According to ML-r²SCAN+rVV10 with HSE06 band edges, the interface between zirconium (0001) and germanium dioxide (110) (rutile structure) has an n-SBH of 0.39 eV.
At the ML-r²SCAN+rVV10 with HSE06 band edges level, the interface between bismuth (0001) and magnesium fluoride (100) (rutile structure) shows an n-SBH of 2.29 eV.
At the ML-r²SCAN+rVV10 with HSE06 band edges level, Au(001) on ZnF2(100) (rutile structure) shows an n-SBH of 1.15 eV.
At the ML-r²SCAN+rVV10 with HSE06 band edges level, Rh(111) on Y2SiO5(001) (X2 oxyorthosilicate structure) shows an n-SBH of 3.71 eV.